Formula & Functional & Remark & Young–Dupré contact angle [degrees] \\
\hline
Sb(0001) on PbO(001) (litharge structure) & ML-r2SCAN+rVV10 & this method failed a lab check & 93 \\
CoAl(110) on MgGa2O4(001) (spinel structure) & ML-r2SCAN+rVV10 & this method failed a lab check & 131 \\
In (101) bonded to anti-CdI2-structured Nb$_{2}$C (0001) & ML-r2SCAN+rVV10 & this method failed a lab check & 0 \\
Ba (110) bonded to CuAl2-structured Ta$_{2}$Si (101) & ML-r2SCAN+rVV10 & this method failed a lab check & 0 \\
Cu(001) on HfSi2(111) (C49 structure) & ML-r2SCAN+rVV10 & this method failed a lab check & 66 \\
Rh (111) bonded to calcite-structured MgCO$_{3}$ (10$\bar{1}$4) & ML-r2SCAN+rVV10 & this method failed a lab check & 139 \\
Tl (0001) bonded to zircon-structured ZrSiO$_{4}$ (101) & ML-r2SCAN+rVV10 & this method failed a lab check & 59 \\
Hf (0001) bonded to Pb-terminated tetragonal perovskite-structured PbTiO$_{3}$ (100) & ML-r2SCAN+rVV10 & this method failed a lab check & 101 \\